Calculated results with some random noise added

| Compound | Symmetry | Case | Theory | Remark | Result |
|---|---|---|---|---|---|
| monoclinic ZrO2 | P21/c | Y atom occupying a Zr site next to an Y_Zr substitution | approximate HSE06 | the host may rearrange around Y_Zr–Y_Zr(+1) | location of ε(+1/0) above the valence band edge 0.27 eV |
| wurtzite BeO | - | complex of F substituting for O and a single H interstitial at nearest-neighbour separation | approximate HSE06 | - | binding energy (positive if they attract) (F_O(-1) + H_i(-1) → F_O–H_i(-2)) -0.12 eV |
| polar orthorhombic HfO2 | - | N at a site normally held by O with one Si atom in place of a host Hf atom as its nearest neighbour | approximate HSE06 | - | binding energy of the pair in charge state +1 1.36 eV |
| silicon | - | Ge_Si-In_Si complex | approximate HSE06 | Ge_Si–In_Si(0) may not be converged | binding energy (positive if they attract) (Ge_Si(0) + In_Si(0) → Ge_Si–In_Si(0)) 0.29 eV |
| HfZrO4 | Pc | complex of an Al_Hf substitution and a W atom occupying a Hf site, an ordered alloy | approximate HSE06 | - | 0/-1 thermodynamic level (from VBM) 3.5 eV |
| 4H-SiC | - | P_C substitutional defect and a single C interstitial side by side | approximate HSE06 | - | binding energy for P_C(+1) + C_i(0) → P_C–C_i(+1) -0.2 eV |
| α-quartz SiO2 | - | P at a Si site | approximate HSE06 | - | distance of the +1/-1 level below the conduction band 1.98 eV |
| argutite (GeO2) | - | Sb_Ge-H_i complex | approximate HSE06 | - | binding energy (positive if they attract) (Fermi level at mid-gap) -0.54 eV |
| β-Ga2O3 | C2/m | Ca_Ga-In_Ga pair | approximate HSE06 | - | binding energy when E_F lies at the host's own trapped hole's level -0.26 eV |
| α-Al2O3 | - | calcium atom occupying an aluminum site paired with zinc substituting for aluminum | approximate HSE06 | - | binding energy for all-neutral constituents 0.69 eV |
| alpha-GaN | - | Fe_Ga-V_N complex | approximate HSE06 | - | binding energy (attraction positive) for Fe_Ga(0) + v_N(+2) → Fe_Ga–v_N(+2) 0.28 eV |
| Sc2O3 | Ia-3 | interstitial Zr, q = +2, bixbyite | approximate r2SCAN | - | migration barrier (in all three dimensions) 1.63 eV |
| wurtzite AlN | - | Ti in interstitial configuration in the +2 charge state, unpaired electrons: 2 | approximate r2SCAN | r2SCAN's barrier changed by +0.32 eV from the smaller supercell to the larger, so it may not be converged in the cell's size; The lowest form's or the saddle's largest moves, in the smaller cell and then in HSE06, add up to over 0.8 Å, so HSE06's value is less sure | rate-limiting migration barrier (within the (0 0 1) plane) 2.38 eV |
| InGaZnO4 | P2/m | nearest-neighbor pair of an extra, interstitial H atom and a F_i interstitial, an ordered alloy | approximate HSE06 | F_i–H_i(+2) is lower with its parts further apart; the host may rearrange around F_i–H_i(+2); F_i(+1) can rearrange into a lower defect; F_i can rearrange into a lower defect | binding energy (positive if they attract) (F_i(+1) + H_i(+1) → F_i–H_i(+2)) 0.38 eV |